These calculated values have been blurred a little, so none is exact

Within approximate DFT-HSE06, the Li-Zr pair (Li_i–Zr_Hf) in monoclinic hafnium oxide (space group P21/c) (remark: some electrons of Zr_Hf–Li_i(0) may be the host's own) is found to have a binding energy Eb for (Zr_Hf-Li_i)^0 from Zr_Hf^0 + Li_i^0 (energy cost of separating the pair) of 0.34 eV. Within approximate DFT-HSE06, Ga on Hf's site next to Y on Hf's site in HfZrO4 (space group Pc) (an ordered alloy) (remark: some electrons of Ga_Hf–Y_Hf(-4) may be the host's own; the host may rearrange around Ga_Hf–Y_Hf(-4); some electrons of Ga_Hf(-3) may be the host's own; the host may rearrange around Ga_Hf(-3)) is found to have a binding energy Eb for (Ga_Hf-Y_Hf)^-4 from Ga_Hf^-3 + Y_Hf^-1 (energy cost of separating the pair) of -0.2 eV. Within approximate DFT-HSE06, the Cu-Mg pair (Cu_i–Mg_Al) in alpha-alumina (remark: Mg_Al–Cu_i(+2) can rearrange into a lower defect; Mg_Al–Cu_i can rearrange into a lower defect) is found to have a binding energy Eb for (Mg_Al-Cu_i)^+2 from Mg_Al^-1 + Cu_i^+3 (energy cost of separating the pair) of 1.45 eV. Within approximate DFT-HSE06, C on Si's site next to interstitial C in diamond cubic Si (space group Fd-3m) is found to have a binding energy Eb for (C_Si-C_i)^-1 from C_Si^0 + C_i^-1 (energy cost of separating the pair) of 1.84 eV. Within approximate DFT-HSE06, vanadium (V, which isn't a vacancy) on Si's site next to a vacancy of C in 4H-SiC (space group P63mc) is found to have a binding energy Eb for (vanadium_Si-V_C)^+1 from vanadium_Si^0 + V_C^+1 (energy cost of separating the pair) of 2.14 eV.